Surrogate-model predictions

* P6222 TaGe2(10-11) on R-3m KDyS2(0001): estimated r2SCAN+rVV10 (remark: this method failed a lab check: work of separation) work of separation 0.3 J/m²
* CaAg(001) grown on Sb2S3(100): estimated r2SCAN+rVV10 (remark: this method failed a lab check: work of separation) work of separation 1.3 J/m²
* Pnma BiCuS2(001) on P4/nmm AcOBr(001): estimated r2SCAN+rVV10 work of separation 0.3 J/m²
* IrAs3(110) grown on CuAlTe2(110): estimated r2SCAN+rVV10 work of separation 1.4 J/m²
* cubic C(100) grown on BaS3(001): estimated r2SCAN+rVV10 work of separation 1.6 J/m²
* LiTa3O8(110) grown on Bi4Si3O12(110): estimated r2SCAN+rVV10 work of separation 0.7 J/m²
* Li(110) bonded to lithium niobate-type LiNbO3(11−20): estimated r2SCAN+rVV10 (remark: this method failed a lab check: a work of adhesion's change between two substrates) work of separation 1.7 J/m²
* I4/mcm Ni2B(110) on Pm-3m BaSnO3(110): estimated r2SCAN+rVV10 (remark: this method failed a lab check: work of separation) work of separation 2.3 J/m²
* Y4C5(010) grown on In(110): estimated r2SCAN+rVV10 work of separation 1.7 J/m²
* TiW(100) [bcc (100)] grown on RbNdSe2(0001): estimated r2SCAN+rVV10 (remark: this method failed a lab check: work of separation) work of separation 0.4 J/m²
* Im-3m Mo(110) on P63/mmc MoS2(0001): estimated r2SCAN+rVV10 (remark: this method failed a lab check: work of separation) work of separation 1.7 J/m²
* Ru(0001) grown on Pd2B(010): estimated r2SCAN+rVV10 work of separation 3.6 J/m²
* TaNi2(001) grown on Cu2HgSiTe4(001): estimated r2SCAN+rVV10 (remark: this method failed a lab check: work of separation) work of separation 1.8 J/m²
* Fm-3m Cu(100) on Pm-3m LaCd(100): estimated r2SCAN+rVV10 work of separation 2.5 J/m²
* Pt(111) grown on FeSe2(010): estimated r2SCAN+rVV10 (remark: this method failed a lab check: work of separation) work of separation 2 J/m²
* Ge(110) grown on Cu2CdGeSe4(103): estimated r2SCAN+rVV10 work of separation 1.2 J/m²